Typical value at room temperature, ML-estimated nanoindentation hardness of the iridium manganese iron germanide Ir1.57Mn0.43FeGe: 5.7 GPa
Typical value at room temperature, ML-estimated nanoindentation hardness of intermetallic Mg6Sc: 0.92 GPa